Estimated by a model fitted to DFT

Formula & Space group & System & Functional & Remark & Result \\
\hline
w-AlN & - & Sb in place of one Al atom beside substitutional N on the Al sublattice & ML-HSE06 & - & binding energy (positive if they attract) (between neutral defects) 3.16 eV \\
4H-SiC & P63mc & complex of an As_Si substitution and interstitial potassium & ML-predicted HSE06 & - & energy lowering upon pairing, As_Si(+1) + K_i(+1) + 2 e⁻ → As_Si–K_i(0) 0.27 eV \\
α-quartz SiO2 & - & K_i interstitial paired with an O interstitial & ML-HSE06 & shallow levels aren't counted & thermodynamic +1/0 level above the valence band 2.78 eV \\
Si-I & - & W on the Si site paired with a Cl atom at an interstitial site & surrogate HSE06 & - & binding energy with the Fermi level at the conduction band's bottom 1.19 eV \\